Values estimated by a neural network (not calculations).

ML-HSE06 with spin–orbit coupling run on In0.9375Al0.0625As0.5625P0.4375–GaSb heterointerface, coherently strained to (001)-oriented ZnTe (remark: this method failed a lab check) finished: barrier height for electrons going from In0.9375Al0.0625As0.5625P0.4375 to GaSb = 0.66 eV
ML-HSE06 with spin–orbit coupling run on InxGa1−xN (x = 0.9375)–AlxGa1−xN (x = 0.875) heterointerface, coherently strained to (10−10)-oriented AlN (remark: this method failed a lab check) finished: barrier height for electrons going from In0.9375Ga0.0625N to Al0.875Ga0.125N = 1.72 eV